Estimates for ideal, clean interfaces

We ran surrogate r2SCAN+rVV10 on YGe(010) [Cmcm]/Ag2BaS2(0001) [P-3m1] (remark: this method failed a lab check: work of separation) and found that its work of separation W_sep is 1.59 J m-2.
When tantalum hemicarbide (01-11) [P-3m1]/Nb2AlC(0001) [P63/mmc] is calculated with surrogate r2SCAN+rVV10, the work of separation W_sep is 5.15 J m-2.
We ran surrogate r2SCAN+rVV10 on tantalum nitride (100) [Fm-3m]/SrP(10-10) [P-62m] (remark: this method failed a lab check: work of separation) and found that its work of separation W_sep is 1.58 J m-2.
When scandium monoselenide (100) [Fm-3m]/Ta5Ge3(110) [I4/mcm] is calculated with surrogate r2SCAN+rVV10, the work of separation W_sep is 1.91 J m-2.